Approximate values: calculated results with some random noise added.

Density functional theory with approximate PBE0 puts the E_b (Ge_Al′′′ + La_Al× → (Ge_Al-La_Al)′′′, energy cost of separating the pair) for the lanthanum-germanium pair (La_Al–Ge_Al) in alpha-Al₂O₃ (R3̄c, no. 167) (remark: some electrons of Ge_Al–La_Al(-3) may be the host's own; some electrons of Ge_Al(-3) may be the host's own) at 0.90 eV.
Density functional theory with approximate HSE puts the E_b (Fermi level at the host's own trapped hole's level, energy cost of separating the pair) for the titanium-indium pair (Ti_Ga–In_Ga) in β-Ga₂O₃ (C2/m, no. 12) at about 0.46 eV.
Going by approximate r²SCAN, the E_b (Y_Ge′ + Va_O•• → (Y_Ge-Va_O)•, energy cost of separating the pair) for the vacancy-yttrium pair (Va_O–Y_Ge) in hexagonal GeO₂ (remark: Y_Ge can rearrange into a lower defect) should be about 2.93 eV.
Q: What is the approximate HSE E_b (Fermi energy at mid-gap, energy cost of separating the pair) for the hydrogen-arsenic pair (Hᵢ–As_Ga) in zinc-blende GaAs? A: 1.38 eV.
Estimated E_b (Ge_Si× + Va_N• → (Ge_Si-Va_N)•, energy cost of separating the pair) for the vacancy-germanium pair (Va_N–Ge_Si) in beta-Si₃N₄ (approximate PBE0): 1.0 eV.
Approximate HSE puts the E_b (Ta_Hf• + Nᵢ•• → (Ta_Hf-Nᵢ)•••, energy cost of separating the pair) for the nitrogen-tantalum pair (Nᵢ–Ta_Hf) in monoclinic HfO₂ (remark: Ta_Hf–N_i can rearrange into a lower defect; N_i can rearrange into a lower defect) at about -0.33 eV.
